| Compound | Space group | Theory | Result |
|---|---|---|---|
| Rb3InP2 | P-1 | ML-r2SCAN meta-GGA | optical dielectric constant 5.76 |
| Cs2Si2Se5 | C2/c | ML-r2SCAN meta-GGA | ε_elec from r2SCAN 3.97 |
| FeCrO4F | C2/c | ML-r2SCAN+U and HSE06 | optical dielectric constant 4.11 |
| MgCoFe4O8 | R3m | ML-HSE06 hybrid DFT | optical dielectric constant 4.87 |
| UMn3Bi2As3O15 | C2 | ML-r2SCAN+U and HSE06 | optical dielectric constant 4.07 |
| Sr5Bi2O2 | Pbam | ML-r2SCAN meta-GGA | optical dielectric constant 7.52 |
| Tl4Mo5O17 | P-1 | ML-r2SCAN meta-GGA | optical dielectric constant 4.36 |
| Mg2Zn2Te2SeO | C2/m | ML-r2SCAN meta-GGA | ε_elec from r2SCAN 5.95 |
| CsNa2Lu7O12 | P-6 | ML-r2SCAN meta-GGA | ε_elec from r2SCAN 3.64 |
| Si5Pd5N8O8 | Pca2_1 | ML-HSE06, on the structure from r2SCANh | ε_∞ (HSE06) 5.22 |
| cobalt metaphosphate | P-1 | ML-HSE06 hybrid DFT | optical dielectric constant 2.67 |
| ordered Sr0.5Ca0.5MnO3 | Pmc2_1 | ML-HSE06 hybrid DFT | optical dielectric constant 6.91 |
| Na2Mn(SO4)2 | P2_1/c | ML-r2SCAN+U and HSE06 | optical dielectric constant 2.34 |
| FeSb2S2O6F | Cmc21 | ML-r2SCAN meta-GGA | optical dielectric constant 4.39 |
| Ca3SbBO3 | P6_3/mmc | ML-HSE06 hybrid DFT | optical dielectric constant 4.83 |
| IrAsSe | Pca2_1 | ML-r2SCAN meta-GGA | ε_elec from r2SCAN 15.1 |